SrCaBi<sub>2</sub>S<sub>8</sub> [No. 164] by ML-r²SCAN shifted to the HSE06 gap => n(589 nm) 3.1
Co2Sn3Sb(SeO4)6 [P1] by ML-r²SCAN+U shifted to the HSE06 gap => n(589 nm) 1.9
Li<sub>2</sub>AlTe<sub>2</sub> [No. 205] by ML-r²SCAN shifted to the HSE06 gap => n(589 nm) 2.8
Ba2IrNbO6 [Fm-3m] by ML-r²SCAN shifted to the HSE06 gap => n(589 nm) 2.5
Cs<sub>4</sub>Ca<sub>2</sub>ThAg<sub>2</sub>NCl<sub>11</sub> [No. 2] by ML-r²SCAN+rVV10 shifted to the HSE06 gap => n(589 nm) 1.8
CdFe<sub>2</sub>F<sub>6</sub>Cl<sub>2</sub> [No. 147] by ML-r²SCAN+U+rVV10 shifted to the HSE06 gap => n(589 nm) 1.7
K<sub>4</sub>ZnBi<sub>4</sub>Te<sub>6</sub>As<sub>2</sub> [No. 9] by ML-r²SCAN+rVV10 shifted to the HSE06 gap => n(589 nm) 4.5
Mg<sub>2</sub>PN<sub>3</sub> [No. 36] by ML-r²SCAN shifted to the HSE06 gap => n(589 nm) 2.0
Li<sub>6</sub>AlV(VO<sub>4</sub>)<sub>2</sub> [No. 6] by an ML model of an independent-particle absorption spectrum (r²SCAN, shifted to HSE06's gap) => n(589 nm) 2.3
MgIn<sub>2</sub>Se<sub>2</sub>S<sub>2</sub> [No. 166] by ML-r²SCAN+rVV10 shifted to the HSE06 gap => n(589 nm) 2.6
BaMo2O7 [P-1] by ML-r²SCAN shifted to the HSE06 gap => n(589 nm) 2.1
AsOSBr [No. 160] by ML-r²SCAN shifted to the HSE06 gap with spin–orbit coupling => n(589 nm) 2.2
MoNiNpO<sub>6</sub> [No. 160] by ML-r²SCAN+U shifted to the HSE06 gap => n(589 nm) 2.6
Pr<sub>2</sub>CrO<sub>5</sub>Cl [No. 14] by ML-r²SCAN shifted to the HSE06 gap => n(589 nm) 2.1
CaLu<sub>2</sub>Se<sub>4</sub> [No. 227] by ML-r²SCAN+rVV10 shifted to the HSE06 gap => n(589 nm) 2.5
Sr<sub>6</sub>Al<sub>7</sub>O<sub>16</sub>F [No. 122] by ML-r²SCAN shifted to the HSE06 gap => n(589 nm) 1.6